Estimated by a model fitted to DFT

1. film of ThGe(100) on GaAs(100): estimated r²SCAN+rVV10 (remark: this method failed a lab check: work of separation) work of separation (WoS) 1.3 J m-2
2. film of Cu2SnTe3(101) on YOF(0001): estimated r²SCAN+rVV10 (remark: this method failed a lab check: work of separation) work of separation (WoS) 0.26 J m-2